Rough figures, taken from calculations and perturbed at random.

This section concerns the Mg_Ga–Be_Ga complex in wurtzite gallium nitride (P6_3mc), whose (−/2−) thermodynamic transition level above the valence band edge in approximate HSE06 hybrid DFT is 0.58 eV.
For Mn migration by the interstitial mechanism in GeO2 (P42/mnm, rutile, charge +3, unpaired electrons: 4), we find the approximate r2SCAN meta-GGA migration barrier along [0 0 1] to be about 1.05 eV.
In the approximate r2SCAN meta-GGA description of a SnTi/a-HfSiO4 stack (remark: a learned potential made the glass), the work of adhesion W_ad for rigid separation is about 0.37 J m⁻².
Applied to Li on Zn's site next to a vacancy of O in InGaZnO4 (P2/m, an ordered alloy), approximate HSE06 hybrid DFT gives the metastable (0/−) thermodynamic transition level below the conduction band edge as about -0.24 eV.
Modelling phosphorus replacing silicon at site 1 (surrounded by 3 Ge and 1 Si) in atomic layer 3 of sample 4 of an amorphous Ti0.50(Si,Ge)0.50 contact on Si0.5Ge0.5 with approximate r²SCAN (VASP, relaxed), one finds that the electron injection barrier shift is -0.24 eV.
